These notes report only estimates from a machine-learned model of what the named methods would give, not calculations or measurements. Some random noise has been added.

Q: What is the estimated r2SCAN+rVV10 interfacial work of separation (both surfaces relaxed, impurity retained by the one that binds it more strongly) for CuAu(101) bonded to TiSi2(010) (C49 structure) with C at a coverage of 0.15 ML in between (remark: this method has passed no lab check, and failed one on pairs that react)? A: 2.22 J/m2.
The estimated r2SCAN+rVV10 prediction for the work of adhesion (energy per area to part the interface into relaxed surfaces, leaving the impurity where the energy is lower) of the Ir(001)/anti-CdI2-type Nb2C(01-11) boundary decorated with O at a dose of 6.8e14 cm^-2 (remark: this method has passed no lab check, and failed one on pairs that react) is 1.2 J/m².
The work of separation (relaxed separated slabs minus the joined interface, per unit area, with the impurity on its preferred side) obtained with estimated r2SCAN+rVV10 for Cd(0001) in contact with ZrO2(101) (tetragonal zirconia structure) across an interface containing N at a coverage of 1/3 ML (remark: this method failed a lab check: a work of adhesion's change between two substrates) is about 0.7 J/m2.
The estimated r2SCAN+rVV10 functional places the relaxed work of separation (cost per unit area of detaching the film, with the impurity on the more favourable face) for Pd(111) deposited over 3.0 atoms of S per square nanometre on ZnO(10-10) (wurtzite structure) (remark: this method failed a lab check: a work of adhesion's change between two substrates) at about 1.0 J/m².
For the relaxed work of adhesion of the interface between Ni(001) and LiTaO3(11-20) (lithium niobate structure) containing 1.1e15 atoms/cm² of S (remark: not checked against measurements), estimated r2SCAN yields 0.11 J/m².
According to estimated r2SCAN+rVV10, the relaxed separation work for the Al3Sc(111)-on-TiSi(001) (FeB structure) interface carrying 13.5 atoms of Ti per square nanometre (remark: this method has passed no lab check, and failed one on pairs that react) equals 3.2 J/m².
Estimated r2SCAN+rVV10 predicts the film-substrate work of separation (including relaxation, with the impurity remaining on the surface where it is more stable) for a film of Pt(111) on Ga-ended Ti2GaC(0001) (211 MAX structure) with 1.4e15 Mn atoms per square centimetre at the interface (remark: this method has passed no lab check, and failed one on pairs that react) to be 4.8 J/m².
Q: What is the estimated r2SCAN+rVV10 interfacial work of separation (both surfaces relaxed, impurity retained by the one that binds it more strongly) for Co(0001) on rock salt-type TiC(110) with an amount of H equivalent to 0.40 ML where the two meet (remark: this method has passed no lab check, and failed one on pairs that react)? A: 3.6 J/m².
In this work, the interfacial work of separation for Al(111) bonded to CrB-type VB(101) with 5.2 atoms/nm² of N in between (remark: this method has passed no lab check, and failed one on pairs that react) at the estimated r2SCAN+rVV10 level is 2.7 J/m².
The table lists the estimated r2SCAN relaxed work of adhesion for Rh(111)/rutile-type TiO2(101) with an amount of B equivalent to 1/4 ML between film and substrate (remark: not checked against measurements) as 1.42 J/m2.
Going by estimated r2SCAN+rVV10, the separation energy per unit area (after relaxation, impurity kept on the side that minimizes the energy) for the Cu(111)/tugarinovite-type MoO2(010) junction incorporating an amount of P equivalent to 0.50 ML (remark: this method has passed no lab check, and failed one on pairs that react) should be about 0.70 J/m2.
Modelling the Ba(110)/rock salt-type TiC(110) interface with N at a coverage of 0.83 ML (remark: not checked against measurements) with estimated r2SCAN, one finds that the separation energy per unit area (after relaxation, impurity kept on the side that minimizes the energy) is 2.2 J/m2.
Here the work of adhesion (energy per area to part the interface into relaxed surfaces, leaving the impurity where the energy is lower) for the CoAl(110)-on-rock salt-type TiC(001) interface carrying B at 2/3 monolayer coverage (remark: this method has passed no lab check, and failed one on pairs that react) is given by estimated r2SCAN+rVV10 as 3.96 J/m².
The estimated r2SCAN functional places the relaxed film-substrate work of separation for the K(110)/N-ended ε-Fe2N-type Ta2N(0001) interface after the addition of 5.0e14 atoms/cm² of O (remark: not checked against measurements) at 1.4 J/m².
